A fitted model's guesses for possibly hypothetical materials

With ML-r2SCAN, we obtain for Pm4Sn2Al (space group P21/m) an rms Fermi velocity ⟨v_F²⟩^(1/2) of 2.50 ×10⁵ m/s. Calculations on hexagonal Ho<sub>7</sub>Pt<sub>3</sub> (space group #186) with ML-r2SCAN yield an rms Fermi velocity ⟨v_F²⟩^(1/2) of 1.65 ×10⁵ m/s. Calculations on tetragonal IrCoU<sub>4</sub> (space group #140) with ML-r2SCAN yield an rms Fermi velocity ⟨v_F²⟩^(1/2) of 1.52 ×10⁵ m/s. Calculations on orthorhombic LuHf<sub>5</sub>Si<sub>4</sub> (space group #38) with ML-r2SCAN yield an rms Fermi velocity ⟨v_F²⟩^(1/2) of 3.39 ×10⁵ m/s. With ML-r2SCAN, we obtain for tetragonal Sc<sub>2</sub>NbMn<sub>5</sub>B<sub>2</sub> (space group #127) an rms Fermi velocity ⟨v_F²⟩^(1/2) of 3.12 ×10⁵ m/s. With ML-r2SCAN, we obtain for WRhPd (space group Cmcm) an rms Fermi velocity ⟨v_F²⟩^(1/2) of 5.36 ×10⁵ m/s. Calculations on triclinic GaCo<sub>7</sub>B<sub>3</sub>Pt<sub>6</sub>Rh (space group #1) with ML-r2SCAN yield an rms Fermi velocity ⟨v_F²⟩^(1/2) of 2.90 ×10⁵ m/s. With ML-r2SCAN, we obtain for rhombohedral Ni<sub>3</sub>Sn<sub>2</sub>Se<sub>2</sub> (space group #166) an rms Fermi velocity ⟨v_F²⟩^(1/2) of 3.71 ×10⁵ m/s. Calculations on Sc4RhAl3 (space group Im-3m) with ML-r2SCAN yield an rms Fermi velocity ⟨v_F²⟩^(1/2) of 4.32 ×10⁵ m/s. Calculations on orthorhombic VRu<sub>5</sub>Mo<sub>6</sub> (space group #71) with ML-r2SCAN yield an rms Fermi velocity ⟨v_F²⟩^(1/2) of 4.05 ×10⁵ m/s. With ML-r2SCAN, we obtain for Zr4C2BiP (space group P-6m2) an rms Fermi velocity ⟨v_F²⟩^(1/2) of 4.86 ×10⁵ m/s. With ML-r2SCAN, we obtain for orthorhombic Y<sub>2</sub>RhAu (space group #38) an rms Fermi velocity ⟨v_F²⟩^(1/2) of 4.88 ×10⁵ m/s. Calculations on Ca2Zr4Ga3N3 (space group C2/c) with ML-r2SCAN yield an rms Fermi velocity ⟨v_F²⟩^(1/2) of 3.98 ×10⁵ m/s. Calculations on Zr2TaAu (space group P4/mmm) with ML-r2SCAN yield an rms Fermi velocity ⟨v_F²⟩^(1/2) of 4.66 ×10⁵ m/s. With ML-r2SCAN, we obtain for tetragonal TaNb<sub>4</sub>Ga<sub>2</sub>B<sub>6</sub>Mo<sub>2</sub> (space group #127) an rms Fermi velocity ⟨v_F²⟩^(1/2) of 4.36 ×10⁵ m/s. Calculations on monoclinic Ga<sub>6</sub>Ni<sub>4</sub>Ag<sub>2</sub>Pd<sub>3</sub>PtN<sub>4</sub> (space group #5) with ML-r2SCAN yield an rms Fermi velocity ⟨v_F²⟩^(1/2) of 3.62 ×10⁵ m/s.